Throughout this document, values are a machine-learned model's estimates of what the named functional would produce, not calculations or measurements. Some random noise has been added.

For the pair binding energy (isolated defects minus complex) for neutral pair from neutral constituents of the complex formed by a substitutional F impurity at the Se site and a substitutional Be impurity at the W site in 2H-tungsten diselenide, estimated hybrid DFT (HSE06) yields 2.5 eV.
The estimated hybrid DFT (HSE06) data give the neutral binding energy (referenced to the two isolated neutral defects, positive if pairing is favoured) for an added Al atom on top of the layer directly beside Cu substituting for W in monolayer WSe2 as about 3.45 eV.
Within the estimated hybrid DFT (HSE06) approximation, the pair binding energy for neutral pair from neutral constituents (isolated defects minus complex) for the Ga(Zr)-W(i) associate in zircon-type ZrSiO4 takes the value 6.37 eV.
Property: neutral-pair binding energy; system: the nearest-neighbour pair of an extra Li atom on the monolayer and the Au adatom in monolayer MoTe2; estimated hybrid DFT (HSE06) value: 1.8 eV.
For a system consisting of a defect pair of F on the C site and interstitial W in 3C-SiC (F-43m, No. 216), the estimated hybrid DFT (HSE06) E_b (positive means attraction) for neutral defects is about 4.09 eV.
Q: What is the estimated hybrid DFT (HSE06) binding energy (positive if they attract) (between neutral defects) for the complex formed by tungsten at the zirconium position and chlorine at the oxygen position (WZr–ClO) in baddeleyite (zirconium(IV) oxide)? A: about 3.49 eV.
Method: estimated hybrid DFT (HSE06); property: complex binding energy (energy cost of separating the pair) for neutral defects; structure: Al on W's site next to P on Se's site in 2H-WSe2 (P63/mmc); value: -0.1 eV.
For a system consisting of the calcium–nickel complex (Ca_Al–Ni_i) in alpha-aluminum(III) oxide (No. 167), the estimated hybrid DFT (HSE06) E_bind (positive if bound) for neutral pair from neutral constituents is about 6.37 eV.
What does estimated hybrid DFT (HSE06) give for the pairing energy (positive = bound) for neutral defects of the Ga–Pt complex (Ga_C–Pt_i) in cubic diamond (C)? about 5.7 eV.
We consider the silicon-iron pair (Si_O–Fe_Sn) in α-SnO, for which the estimated hybrid DFT (HSE06) binding energy of the complex (positive means attraction) for neutral defects is 0.5 eV.
If you need the E<sub>b</sub> (neutral defects, energy cost of separating the pair) for a sulfur dopant on an oxygen site neighboring a fluorine dopant on an oxygen site in rutile tin dioxide (No. 136), estimated hybrid DFT (HSE06) gives 0.0 eV.
Applied to Al in an interstitial position complexed with the O self-interstitial in hafnon (hafnium(IV) silicate), estimated hybrid DFT (HSE06) gives the binding energy (positive if they attract) (between neutral defects) as about 5.97 eV.
For the C-on-S substitution with Ru substituting for W as its nearest neighbour in monolayer WS2, the pair stabilization energy (energy saved by combining two neutral defects into a neutral complex) expected from estimated hybrid DFT (HSE06) is about 1.54 eV.
With the estimated hybrid DFT (HSE06) functional, the E$_{bind}$ for neutral defects (energy cost of separating the pair) for the Cl-Cu pair (Cl$_\text{i}$–Cu$_\text{W}$) in 2H-WS$_2$ (P6$_3$/mmc) works out to 1.4 eV.
This section concerns a vacancy of O next to As on Al's site in rhombohedral LaAlO3 (R-3c), whose E_bind (neutral defects, energy released on pairing) in estimated hybrid DFT (HSE06) is about 1.9 eV.
Property: pairing energy for neutral pair from neutral constituents (> 0 is attractive); system: the Bi$_{O}$–Pt$_{i}$ pair in zinc oxide ZnO; estimated hybrid DFT (HSE06) value: 2.3 eV.
Checked the estimated hybrid DFT (HSE06) binding energy of the complex for neutral defects (positive means attraction) for Si_O-S_O in bromellite (BeO) and got 0.5 eV.
In estimated hybrid DFT (HSE06), the complex binding energy (neutral pair from neutral constituents, energy released on pairing) associated with interstitial Pd next to interstitial S in beta-Si3N4 (P63/m) is 3.4 eV.
